Estimates from a network trained on simulations for possibly hypothetical materials

Compound; Space group; Theory; Result
O15Sb2W4; No. 2; ML-r2SCAN meta-GGA; hole density-of-states effective mass 5.0 m0
In6Na2Sn; No. 2; ML-r2SCAN meta-GGA; ratio of bulk to shear moduli (K/G) 2.98